Surrogate-model predictions

## YRh2(110) (Fd-3m) on top of MoS2(0001) (P6_3/mmc)
ML-predicted r2SCAN+rVV10 results
remark: this method failed a lab check: work of separation
work of separation: 1.69 J/m²

## TiAl3(101) (I4/mmm) on top of V5Si3(100) (I4/mcm)
ML-predicted r2SCAN+rVV10 results
work of separation: 3.63 J/m²

## Ta3Al2C(110) (P4_132) on top of SiTe2(0001) (P-3m1)
ML-predicted r2SCAN+rVV10 results
work of separation: 2.42 J/m²

## ScPt(111) (Pm-3m) on top of NaHoS2(10-14) (R-3m)
ML-predicted r2SCAN+rVV10 results
remark: this method failed a lab check: work of separation
work of separation: 1.32 J/m²

## Pm-3m YPt3(100) on I-42m Cu2CdSnTe4(001)
ML-predicted r2SCAN+rVV10 results
remark: this method failed a lab check: work of separation
work of separation: 2.12 J/m²

## Im-3m Li(100) on Pnma CaH2(100)
ML-predicted r2SCAN+rVV10 results
remark: this method failed a lab check: work of separation
work of separation: 0.84 J/m²

## GdInO3(10-10) (P6_3cm) on top of CaS(100) (Fm-3m)
ML-predicted r2SCAN+rVV10 results
work of separation: 0.77 J/m²

## Cmcm ScGe2(010) on I-42m Cu2CdSnS4(001)
ML-predicted r2SCAN+rVV10 results
remark: this method failed a lab check: work of separation
work of separation: 1.61 J/m²

## MgCu2(111) (Fd-3m) on top of RhF3(0001) (R-3c)
ML-predicted r2SCAN+rVV10 results
remark: this method failed a lab check: work of separation
work of separation: 4.71 J/m²

## Mn2Au(110) (I4/mmm) on top of KLaO2(0001) (R-3m)
ML-predicted r2SCAN+rVV10 results
remark: this method failed a lab check: work of separation
work of separation: 0.3 J/m²

## V3Ge(110) (Pm-3n) on top of Cr3C2(100) (Pnma)
ML-predicted r2SCAN+rVV10 results
work of separation: 6.22 J/m²

## P63/mmc Mg(0001) on Fd-3m PrPt2(110)
ML-predicted r2SCAN+rVV10 results
work of separation: 2.52 J/m²

## Al(111) (Fm-3m) on top of AgAlTe2(103) (I-42d)
ML-predicted r2SCAN+rVV10 results
remark: this method failed a lab check: work of separation
work of separation: 0.78 J/m²

## HoHg(111) (Pm-3m) on top of SrBi2O4(100) (C2/m)
ML-predicted r2SCAN+rVV10 results
remark: this method failed a lab check: work of separation
work of separation: 1.61 J/m²

## Sb(0001)/δ-MoN-structured MoN(10−11) interface
ML-predicted r2SCAN+rVV10 results
remark: this method has passed no lab check, and failed one on pairs that react
work of separation: 1.58 J/m²

## LaMg(100) (Pm-3m) on top of InGaN2(110) (Pmc2_1) [wurtzite (10-10)]
ML-predicted r2SCAN+rVV10 results
remark: this method failed a lab check: work of separation
work of separation: 2.51 J/m²

## SrPd5(0001) (P6/mmm) on top of CaZn2P2(0001) (P-3m1)
ML-predicted r2SCAN+rVV10 results
remark: this method failed a lab check: work of separation
work of separation: 2.27 J/m²

## Cs2TeCl6(111) (Fm-3m) on top of BaTiF6(11-20) (R-3m)
ML-predicted r2SCAN+rVV10 results
work of separation: 0.24 J/m²

## Co(10-10) (P6_3/mmc) on top of Ba2ZnBi2(010) (Ibam)
ML-predicted r2SCAN+rVV10 results
remark: this method failed a lab check: work of separation
work of separation: 1.45 J/m²

## TaB2(10-11) (P6/mmm) on top of NaI(100) (Fm-3m)
ML-predicted r2SCAN+rVV10 results
remark: this method failed a lab check: work of separation
work of separation: 0.4 J/m²

## Na(110)/zircon-structured YPO4(100) interface
ML-predicted r2SCAN+rVV10 results
remark: this method failed a lab check: a work of adhesion's change between two substrates
work of separation: 0.65 J/m²

## TmAu(110) (Pm-3m) on top of Y2BiO2(101) (I4/mmm)
ML-predicted r2SCAN+rVV10 results
work of separation: 1.65 J/m²

## Fm-3m Ag(100) on I4/m Ba2CaWO6(110)
ML-predicted r2SCAN+rVV10 results
remark: this method failed a lab check: work of separation
work of separation: 0.82 J/m²

## In(101) (I4/mmm) on top of GaAs(110) (F-43m)
ML-predicted r2SCAN+rVV10 results
remark: this method failed a lab check: work of separation
work of separation: 0.73 J/m²